Surrogate-model predictions (not first-principles results).

[an ML model of a dielectric-dependent hybrid with spin–orbit coupling] LaScO3–YxBi1−xGaO3 (x = 0.5) heterointerface on a (001) La0.5Y0.5ScO3 substrate (remark: this method failed a lab check): VBM of LaScO3 relative to Y0.5Bi0.5GaO3 = -0.89 eV
[an ML model of a dielectric-dependent hybrid with spin–orbit coupling] BiAlxSc1−xO3 (x = 0.75)–KNbO3 heterointerface on a (001) LSAT substrate (remark: this method failed a lab check): VBM of BiAl0.75Sc0.25O3 relative to KNbO3 = 0.75 eV
[an ML model of a dielectric-dependent hybrid with spin–orbit coupling] PbHf0.75Ti0.25O3/SrHfO3 on Ba0.5Pb0.5HfO3(001) (remark: this method failed a lab check): VBM of PbHf0.75Ti0.25O3 relative to SrHfO3 = 1.21 eV
[an ML model of a dielectric-dependent hybrid with spin–orbit coupling] PbSnO3–K0.5Ag0.5Ta0.25Nb0.75O3 heterointerface on a (001) PbZrO3 substrate (remark: this method failed a lab check): VBM of PbSnO3 relative to K0.5Ag0.5Ta0.25Nb0.75O3 = 0.12 eV
[an ML model of a dielectric-dependent hybrid with spin–orbit coupling] LaScxIn1−xO3 (x = 0.75)–LaYO3 heterointerface on a (001) NdScO3 substrate (remark: this method failed a lab check): VBM of LaSc0.75In0.25O3 relative to LaYO3 = 0.05 eV
[an ML model of a dielectric-dependent hybrid with spin–orbit coupling] KxNa1−xSbO3 (x = 0.5)–PbTiO3 heterointerface on a (001) SrTiO3 substrate (remark: this method failed a lab check): VBM of K0.5Na0.5SbO3 relative to PbTiO3 = -1.84 eV
[an ML model of a dielectric-dependent hybrid with spin–orbit coupling] KNbO3–SrZrxHf1−xO3 (x = 0.25) heterointerface on a (001) KNb0.75Sb0.25O3 substrate (remark: this method failed a lab check): VBM of KNbO3 relative to SrZr0.25Hf0.75O3 = 0.43 eV
[an ML model of a dielectric-dependent hybrid with spin–orbit coupling] KxAg1−xTaO3 (x = 0.5)–SrSnxTi1−xO3 (x = 0.25) heterointerface on a (001) SrTiO3 substrate (remark: this method failed a lab check): VBM of K0.5Ag0.5TaO3 relative to SrSn0.25Ti0.75O3 = 0.29 eV
[an ML model of a dielectric-dependent hybrid with spin–orbit coupling] CaSnO3–SrSnxTi1−xO3 (x = 0.75) heterointerface on a (001) Sr0.5Ca0.5HfO3 substrate (remark: this method failed a lab check): VBM of CaSnO3 relative to SrSn0.75Ti0.25O3 = -0.32 eV
[an ML model of a dielectric-dependent hybrid with spin–orbit coupling] K0.5Na0.5Ta0.75Nb0.25O3–PbHfO3 heterointerface on a (001) La0.5Bi0.5In0.5Lu0.5O3 substrate (remark: this method failed a lab check): VBM of K0.5Na0.5Ta0.75Nb0.25O3 relative to PbHfO3 = -0.59 eV
[an ML model of a dielectric-dependent hybrid with spin–orbit coupling] KNbO3/BiAl0.5Y0.5O3 on NdScO3(001) (remark: this method failed a lab check): VBM of KNbO3 relative to BiAl0.5Y0.5O3 = -0.35 eV
[an ML model of a dielectric-dependent hybrid with spin–orbit coupling] β-(AlxGa1−x)2O3 (x = 0.625)–β-AlxIn1−xGaO3 (x = 0.75) heterointerface on a (−201) β-Al0.5In0.25Ga1.25O3 substrate (remark: this method failed a lab check): VBM of β-Al1.25Ga0.75O3 relative to β-Al0.75In0.25GaO3 = -0.30 eV
[an ML model of a dielectric-dependent hybrid with spin–orbit coupling] KTaO3–BaSnO3 heterointerface on a (001) PbHf0.75Ti0.25O3 substrate (remark: this method failed a lab check): VBM of KTaO3 relative to BaSnO3 = 0.47 eV
[an ML model of a dielectric-dependent hybrid with spin–orbit coupling] YGaxLu1−xO3 (x = 0.25)–LaAlxLu1−xO3 (x = 0.75) heterointerface on a (001) SrSn0.5Ti0.5O3 substrate (remark: this method failed a lab check): VBM of YGa0.25Lu0.75O3 relative to LaAl0.75Lu0.25O3 = 0.18 eV
[an ML model of a dielectric-dependent hybrid with spin–orbit coupling] CaSnO3/LaScO3 on SrTiO3(001) (remark: this method failed a lab check): VBM of CaSnO3 relative to LaScO3 = -0.92 eV
[an ML model of a dielectric-dependent hybrid with spin–orbit coupling] K0.5Ag0.5Ta0.75Nb0.25O3–Sr0.5Pb0.5Sn0.75Ge0.25O3 heterointerface on a (001) PbSnO3 substrate (remark: this method failed a lab check): VBM of K0.5Ag0.5Ta0.75Nb0.25O3 relative to Sr0.5Pb0.5Sn0.75Ge0.25O3 = -0.23 eV
[an ML model of a dielectric-dependent hybrid with spin–orbit coupling] β-Al0.5In0.25Ga1.25O3–β-(AlxGa1−x)2O3 (x = 0.25) heterointerface on a (001) β-AlGaO3 substrate (remark: this method failed a lab check): VBM of β-Al0.5In0.25Ga1.25O3 relative to β-Al0.5Ga1.5O3 = 0.11 eV
[an ML model of a dielectric-dependent hybrid with spin–orbit coupling] YGaO3–NaxAg1−xTaO3 (x = 0.5) heterointerface on a (001) Na0.5Ag0.5SbO3 substrate (remark: this method failed a lab check): VBM of YGaO3 relative to Na0.5Ag0.5TaO3 = -0.68 eV
[an ML model of a dielectric-dependent hybrid with spin–orbit coupling] β-AlxIn1−xGaO3 (x = 0.75)–β-Al0.5In0.25Ga1.25O3 heterointerface on a (010) β-In0.5Ga1.5O3 substrate (remark: this method failed a lab check): VBM of β-Al0.75In0.25GaO3 relative to β-Al0.5In0.25Ga1.25O3 = -0.07 eV
[an ML model of a dielectric-dependent hybrid with spin–orbit coupling] SrTiO3–YxBi1−xScO3 (x = 0.5) heterointerface on a (001) KNbO3 substrate (remark: this method failed a lab check): VBM of SrTiO3 relative to Y0.5Bi0.5ScO3 = -0.61 eV
[an ML model of a dielectric-dependent hybrid with spin–orbit coupling] β-Al0.5In0.25Ga1.25O3–β-Al1.25In0.25Ga0.5O3 heterointerface on a (010) β-Al0.5In0.5GaO3 substrate (remark: this method failed a lab check): VBM of β-Al0.5In0.25Ga1.25O3 relative to β-Al1.25In0.25Ga0.5O3 = 0.25 eV
[an ML model of a dielectric-dependent hybrid with spin–orbit coupling] β-AlGaO3/β-Ga2O3 on β-Al1.25In0.5Ga0.25O3(−201) (remark: this method failed a lab check): VBM of β-AlGaO3 relative to β-Ga2O3 = -0.17 eV
[an ML model of a dielectric-dependent hybrid with spin–orbit coupling] β-Al1.25Ga0.75O3/β-Ga2O3 on β-Al1.5In0.25Ga0.25O3(−201) (remark: this method failed a lab check): VBM of β-Al1.25Ga0.75O3 relative to β-Ga2O3 = -0.31 eV
[an ML model of a dielectric-dependent hybrid with spin–orbit coupling] SrxPb1−xHfO3 (x = 0.5)–BaxPb1−xHfO3 (x = 0.5) heterointerface on a (001) La0.5Y0.5LuO3 substrate (remark: this method failed a lab check): VBM of Sr0.5Pb0.5HfO3 relative to Ba0.5Pb0.5HfO3 = 0.31 eV